Task: estimate the ML-DFT-r2SCAN result for RbDyScTlSe4 (Fdd2).
Answer: electron band mass 1.06 m_e

Q: What does ML-r²SCAN+rVV10 give for triclinic Ca8Po3TeCl8 (P-1, No. 2)?
A: The electron band mass is 0.67 m_e.

Q: What does ML-DFT-r2SCAN give for rhombohedral LaIn3H12 (R-3m, No. 166)?
A: The electron band mass is 0.84 m_e.

Task: estimate the ML-DFT-r2SCAN result for tetragonal AlSiSbO6 (P42nm, No. 102).
Answer: electron band mass 0.41 m_e